Machine-learning estimates, not calculations

{"formula": "baddeleyite-type hafnium oxide", "case": "K–Li complex (K_i–Li_i)", "xc": "surrogate HSE", "pair binding energy for (K_i–Li_i)^{••} from K_i^{•} + Li_i^{•} (positive if bound) [eV]": -0.08}